Estimates for ideal, clean interfaces

ML-r2SCAN+rVV10 gives AlPO4(10−12) with a Ce(111) overlayer (remark: this method failed a lab check: a work of adhesion's change between two substrates) a work of interfacial separation per unit area of 1.68 J m⁻².
ML-r2SCAN+rVV10 gives Cmc21 Gd3GaO6(110) on Pnma GeS(100) an interface separation energy of 0.46 J m⁻².
ML-r2SCAN+rVV10 gives R-3m Ti5Al2C3(0001) on Fm-3m ScSb(100) an interface separation energy of 2.71 J m⁻².
ML-r2SCAN+rVV10 gives WC-type MoP(10-11) with a tetragonal W2B(211) overlayer an interface separation energy of 4.52 J m⁻².
ML-r2SCAN+rVV10 predicts that tetragonal BaTiO3(100) with a tetragonal AlInP2(001) [zincblende (100)] overlayer has an interface separation energy of 1.21 J m⁻².
ML-r2SCAN+rVV10 predicts that tetragonal CuAu(101) with a trigonal Co2AlSi2(11-20) overlayer has an interface separation energy of 2.72 J m⁻².
ML-r2SCAN+rVV10 gives trigonal Ta2C(0001) with a fcc Pb(100) overlayer an interface separation energy of 2.52 J m⁻².
ML-r2SCAN+rVV10 predicts that fluorite ThO2(111) with a rhombohedral RbLuO2(10-14) overlayer has an interface separation energy of 0.77 J m⁻².
ML-r2SCAN+rVV10 predicts that AlB2-type YbSi2(11-21) with a fcc Pb(111) overlayer has an interface separation energy of 1.15 J m⁻².
ML-r2SCAN+rVV10 gives Fm-3m Co(100) on I41/amd Sn(101) an interface separation energy of 2.9 J m⁻².
ML-r2SCAN+rVV10 predicts that Al(111) on TiSi(001) (FeB structure) (remark: this method has passed no lab check, and failed one on pairs that react) has a work of interfacial separation per unit area of 2.3 J m⁻².
ML-r2SCAN+rVV10 predicts that cubic BaO(100) with a tetragonal PdHg(111) overlayer (remark: this method failed a lab check: work of separation) has an interface separation energy of 1.02 J m⁻².
ML-r2SCAN+rVV10 predicts that Cmcm Gd3NbO7(010) on Fm-3m MgSe(100) has an interface separation energy of 0.78 J m⁻².
ML-r2SCAN+rVV10 gives tetragonal TiAl(001) with an orthorhombic Ru2Si(001) overlayer an interface separation energy of 5.05 J m⁻².
ML-r2SCAN+rVV10 gives C2/m CoGe(110) on Pm-3m ScAl3(110) an interface separation energy of 2.98 J m⁻².
ML-r2SCAN+rVV10 predicts that Fm-3m NaH(100) on Pnma NdBO3(101) has an interface separation energy of 0.56 J m⁻².
ML-r2SCAN+rVV10 predicts that rock-salt MgO(100) with a monoclinic BaBiO3(010) overlayer has an interface separation energy of 0.9 J m⁻².
ML-r2SCAN+rVV10 predicts that TiSi2(010) (Cmcm) with a fcc Ag(110) overlayer has an interface separation energy of 2.05 J m⁻².
ML-r2SCAN+rVV10 predicts that perovskite GdGaO3(100) with a monoclinic Cu2GeS3(010) overlayer has an interface separation energy of 1.27 J m⁻².
ML-r2SCAN+rVV10 predicts that La(111) on B2O3(01−11) (trigonal boria structure) (remark: this method failed a lab check: a work of adhesion's change between two substrates) has a work of interfacial separation per unit area of 0.84 J m⁻².
ML-r2SCAN+rVV10 gives tetragonal PtS(110) with a trigonal La2O2S(01-11) overlayer an interface separation energy of 0.89 J m⁻².
ML-r2SCAN+rVV10 predicts that cubic Ca(110) with a cubic ScPt3(100) overlayer has an interface separation energy of 3.3 J m⁻².
ML-r2SCAN+rVV10 predicts that monoclinic In6S7(001) with a C49 ZrSi2(001) overlayer (remark: this method failed a lab check: work of separation) has an interface separation energy of 1.24 J m⁻².
ML-r2SCAN+rVV10 predicts that orthorhombic MgTi2O5(110) with a monoclinic BiVO4(010) overlayer has an interface separation energy of 1 J m⁻².